Approximate values: calculated results with some random noise added.

At the approximate DFT-r2SCAN level, the migration energy (E<sub>m</sub>) for three-dimensional transport for K<sub>i</sub> migration in garnet YAG (1+ charge state) (remark: 1 of the search's elastic bands or relaxations gave no result, which could hide a lower path) is 0.9 eV.
The binding energy (positive = bound) for F<sub>O</sub> (q = +1) + N<sub>O</sub> (q = +3) -> (F<sub>O</sub>-N<sub>O</sub>) (q = +4) that approximate DFT-HSE06 assigns to F replacing O adjacent to N replacing O (F<sub>O</sub>–N<sub>O</sub>) in bixbyite indium oxide is -1.35 eV.
As for F<sub>i</sub> migration in monoclinic hafnium oxide (1+ charge state) (remark: The r2SCAN search in 96 sites also met a path whose top is at only about 1.8 eV; At the highest saddle the closed shell isn't the lowest electronic state; If the spin changes on the way, to 2 unpaired electrons, the barrier in r2SCAN could be as low as 1.86 eV; If the spin changes on the way, to 2 unpaired electrons, the barrier in HSE06 could be as low as 2.31 eV), the migration barrier within the (1 0 0) plane with approximate DFT-r2SCAN comes out at 1.89 eV.
The value we adopt for the approximate r2SCAN (Ansatz, relaxing) grain boundary segregation energy per defect of a Σ13(510) grain boundary in Cu (second structure) with substitutional C at the tight site is -1.16 eV.
